ML-r²SCAN predicts that La3Rh2Au (P4/mmm) has a unscreened plasma energy of free electrons of 4.2 eV.

ML-r²SCAN predicts that Al5NiS4Se4 (P-42m) has a volume of 23 Å³ per atom.

ML-r²SCAN predicts that FrO6Rb2 (R3m) has a vibrational free energy (298 K) of -21 meV/atom.

ML-r2SCAN+rVV10 predicts that Cs6SrSiAg6Bi5 (P-1) has a predicted least direct gap of 1.0 eV.